Predictions of a model fitted to DFT for materials that may not exist (not simulated directly)

ML-r2SCAN+rVV10 with HSE06 band edges run on Ag₃As₅S₇Se₃Si₆ [C222, No. 21], Fe_As (remark: further charges may be stable) finished: acceptor ionization energy (0/-1) = 0.88 eV
ML-r2SCAN+rVV10 run on Be(0001) coating on Ti-ended Ti₅Si₃(10−11) (remark: this method failed a lab check) finished: interfacial work of separation = 3.24 J/m2
ML-r2SCAN+rVV10 with HSE06 band edges run on Cu(100)/InSe monolayer contact (remark: this method failed a lab check) finished: Schottky barrier to the conduction band = 0.23 eV
ML-r2SCAN with HSE06's shift run on amorphous Hf38Te62 (remark: a learned potential made the glass; this method failed a lab check) finished: predicted optical band gap (Tauc) = 1.68 eV
ML-r²SCAN run on CMgTa [P-6m2, No. 187] finished: shear modulus = 78 GPa
ML-r²SCAN run on amorphous SiO2/HfO2 with an oxide layer of 75% B and 25% Al (remark: a learned potential made the glass; this method failed a lab check; the HfO2 is largely crystalline) finished: shift in threshold voltage = -0.107 V
ML-HSE06+SOC run on ZnTe/AlAs0.3125Sb0.6875 on InP(110) (remark: this method failed a lab check) finished: conduction band offset E_c(AlAs₀.₃₁₂₅Sb₀.₆₈₇₅) − E_c(ZnTe) = -0.49 eV
ML-r2SCAN+rVV10 run on As₃Ba₄S₁₀SnTe(10-1) [P-1, No. 2], from the bulk band edges finished: IP = 4.41 eV